Machine-learning estimates, not calculations

compound, theory, remark, separation work [J/m^2]
Fm-3m Al(100) on Fm-3m KCl(100), ML-predicted r²SCAN+rVV10, this method failed a lab check: work of separation, 0.24
Pm-3m NiAl(110) on C2/m BaBiO3(111), ML-predicted r²SCAN+rVV10, this method failed a lab check: work of separation, 2.91